Estimates, from a fitted model

# ML-estimated total thermal conductivity [W/(m K)]; ML-estimated bulk modulus K [GPa]; ML-estimated formation enthalpy [eV/atom]; ML-estimated shear modulus [gigapascals]; ML-estimated melting point [K]
Al2Er2Gd6Ca9O24: 1.63 125 -3.6 64 2147
NbSbO: 8.0 146 -1.4 74 1645
CoTaN: 15.1 299 -0.73 148 1958
Mg2IrO4: 6.7 161 -2.1 65 1822
AgV6S8: 2.15 90 -1.0 39.7 1606
TiRb2O3 [#15]: 1.54 45.4 -2.6 19.6 1261
MgTeO4: 18.1 154 -1.9 89 1621
Zr3La2CaGeSe12: 0.66 58 -1.6 26.8 1477
HfK5As3: 1.03 21.0 -0.69 9.7 1161
Mg0.9Ge0.1: 30.1 39.8 -0.11 21.9 865
CsBSe2: 1.24 12.3 -0.79 5.5 772
Li2I2Br2O7: 0.83 22.9 -0.80 12.9 603
Zr0.89Y0.11O1.926: 2.72 182 -3.8 82 2348
Ni2Sb: 30.3 149 -0.23 53 1368
CaSi7P10: 4.22 61 -0.36 35.5 1368
SrPAu [P63/mmc]: 2.46 72 -0.9 40.8 1490